Estimated by a model fitted to DFT

wurtzite ZnO, Be-K pair (Be(Zn)–Kᵢ) by ML-hybrid DFT (HSE06) => binding energy (positive if they attract) (between neutral defects) 0.26 eV
CuAu-I ordered In₀.₅Ga₀.₅As, F-Na pair (F(As)–Naᵢ), alloy in an ordered configuration by surrogate hybrid DFT (HSE06) => binding energy (positive if they attract) (between neutral defects) 0.49 eV
rhombohedral LaAlO3 in R-3c, Ba on Al's site next to Re on Al's site by estimated hybrid DFT (HSE06) => binding energy (positive if they attract) (between neutral defects) 3.19 eV
m-HfO₂, H-Li pair (Hᵢ–Liᵢ) by surrogate hybrid DFT (HSE06) => binding energy (positive if they attract) (Fermi level at the conduction band's bottom) 0.06 eV
wurtzite BeO in P63mc, vacancy of O next to interstitial Ni by ML-estimated hybrid DFT (HSE06) => binding energy (positive if they attract) (v_O(0) + Ni_i(0) → v_O–Ni_i(0)) 1.66 eV
zinc blende InP in F4̄3m, Zn-Cu pair (Zn(In)–Cuᵢ) by ML-estimated hybrid DFT (HSE06) => binding energy (positive if they attract) (Zn_In(-1) + Cu_i(+1) → Zn_In–Cu_i(0)) 0.52 eV
wurtzite GaN in P63mc, S on N's site next to interstitial Cr by ML-hybrid DFT (HSE06) => binding energy (positive if they attract) (between neutral defects) 0.1 eV
β-Ga2O3 in C2/m, vacancy of Ga next to interstitial O by surrogate hybrid DFT (HSE06) => binding energy (positive if they attract) (v_Ga(+1) + O_i(0) → v_Ga–O_i(+1)) 2.24 eV
diamond-cubic Ge in Fd-3m, Bi on Ge's site next to interstitial N by surrogate hybrid DFT (HSE06) => binding energy (positive if they attract) (between neutral defects) 0.95 eV
monoclinic ZrO2 in P21/c, interstitial C next to interstitial F by ML-hybrid DFT (HSE06) => binding energy (positive if they attract) (Fermi level at mid-gap) 1.39 eV
alpha-quartz SiO₂, Ga-Li pair (GaSi–LiSi) by estimated hybrid DFT (HSE06) => binding energy (positive if they attract) (between neutral defects) 2.25 eV
bixbyite In₂O₃, Mn-Nb pair (MnIn–NbIn) by estimated hybrid DFT (HSE06) => binding energy (positive if they attract) (Fermi level at the host's own trapped hole's level) -0.87 eV
ordered Hf₀.₅Zr₀.₅O₂ in Pc, Ag-F pair (AgZr–FO), alloy in an ordered configuration by ML-estimated hybrid DFT (HSE06) => binding energy (positive if they attract) (Fermi level at mid-gap) 1.11 eV
4H-SiC, vacancy-Cu pair (V(Si)–Cuᵢ) by surrogate hybrid DFT (HSE06) => binding energy (positive if they attract) (v_Si(-3) + Cu_i(+1) → v_Si–Cu_i(-2)) 4.35 eV
anatase (TiO₂), Ga-Li pair (Ga(Ti)–Liᵢ) by ML-hybrid DFT (HSE06) => binding energy (positive if they attract) (Ga_Ti(-1) + Li_i(+1) → Ga_Ti–Li_i(0)) 0.26 eV
zinc blende Si₀.₅Ge₀.₅ in F4̄3m, pair made of In on the Si site and vanadium in an interstitial position, alloy in an ordered configuration by ML-estimated hybrid DFT (HSE06) => binding energy (positive if they attract) (between neutral defects) 1.42 eV